According to ML-r2SCAN meta-GGA, AcHf5SiGe2 (space group Cmmm) has an intraband plasma frequency of 2.84 eV.
At the ML-r2SCAN meta-GGA level, Y3RhIn3Sb2 (space group No. 189) shows an intraband plasma frequency of 2.92 eV.
According to ML-r2SCAN meta-GGA, Sr2Pd5Ga4 (space group No. 69) has an intraband plasma frequency of 3.59 eV.
According to ML-r2SCAN+rVV10, Li6MgPd12 (space group No. 115) has an intraband plasma frequency of 4.23 eV.
At the ML-r2SCAN meta-GGA level, Zn2InAl2 (space group I4/mmm) shows an intraband plasma frequency of 8.30 eV.
According to ML-r2SCAN meta-GGA, Ca2IrZn5 (space group No. 63) has an intraband plasma frequency of 3.53 eV.
At the ML-r2SCAN meta-GGA level, TbFeAl4 (space group No. 51) shows an intraband plasma frequency of 2.29 eV.
According to ML-r2SCAN meta-GGA, LaIr4Si6 (space group No. 187) has an intraband plasma frequency of 3.47 eV.
At the ML-r2SCAN meta-GGA level, Sr40HgAu7O8 (space group No. 206) shows an intraband plasma frequency of 1.40 eV.
According to ML-r2SCAN meta-GGA, Hf3Ti (space group P63/mmc) has an intraband plasma frequency of 3.59 eV.
According to ML-r2SCAN meta-GGA, MnIn2Sn3 (space group No. 65) has an intraband plasma frequency of 4.98 eV.
According to ML-r2SCAN meta-GGA, HfVIn (space group No. 129) has an intraband plasma frequency of 2.98 eV.
At the ML-r2SCAN meta-GGA level, Zr8BiSb2As (space group No. 147) shows an intraband plasma frequency of 2.32 eV.
According to ML-r2SCAN meta-GGA, BaPt2Al (space group No. 194) has an intraband plasma frequency of 4.58 eV.
At the ML-r2SCAN meta-GGA level, ordered Hf0.5Ti0.5N (space group No. 123) shows a plasma energy ħω_p (r2SCAN) of 7.91 eV.
According to ML-r2SCAN meta-GGA, SrYMg2 (space group No. 123) has an intraband plasma frequency of 3.52 eV.
At the ML-r2SCAN meta-GGA level, BaAu3Cu2 (space group P-3m1) shows an intraband plasma frequency of 4.58 eV.
According to ML-r2SCAN meta-GGA, Y4W2Si3C3 (space group No. 15) has an intraband plasma frequency of 2.02 eV.
At the ML-r2SCAN meta-GGA level, ScRuZn2 (space group No. 62) shows an intraband plasma frequency of 3.11 eV.
According to ML-r2SCAN meta-GGA, Ti8Co6Sn9P (space group I4/mmm) has an intraband plasma frequency of 1.89 eV.
At the ML-r2SCAN meta-GGA level, Ca2La3Ir2 (space group No. 12) shows an intraband plasma frequency of 2.36 eV.
At the ML-r2SCAN meta-GGA level, ZnFe6Al4 (space group P-6m2) shows an intraband plasma frequency of 3.47 eV.
According to ML-r2SCAN meta-GGA, Ba2Zn2In (space group P4/mbm) has an intraband plasma frequency of 3.44 eV.
At the ML-r2SCAN meta-GGA level, Hf2OsSi (space group Pmc21) shows an intraband plasma frequency of 2.38 eV.
At the ML-r2SCAN meta-GGA level, Ti6Co2Pd5Pt8 (space group No. 174) shows an intraband plasma frequency of 2.22 eV.
According to ML-r2SCAN meta-GGA, Be2Al10Zn15Co3 (space group No. 119) has an intraband plasma frequency of 3.31 eV.
At the ML-r2SCAN meta-GGA level, Sr2Y2Ge2Se (space group No. 139) shows an intraband plasma frequency of 1.34 eV.
At the ML-r2SCAN meta-GGA level, Au4GaGe (space group No. 10) shows an intraband plasma frequency of 6.47 eV.
According to ML-r2SCAN meta-GGA, Nb7GaNi2Pt2Rh4 (space group No. 8) has an intraband plasma frequency of 3.32 eV.
At the ML-r2SCAN meta-GGA level, Lu3Rh9Sn3Si2 (space group No. 189) shows an intraband plasma frequency of 2.81 eV.
According to ML-r2SCAN meta-GGA, Mg5InSn6 (space group No. 127) has an intraband plasma frequency of 7.53 eV.
According to ML-r2SCAN meta-GGA, VRuAu (space group P4/nmm) has an intraband plasma frequency of 3.93 eV.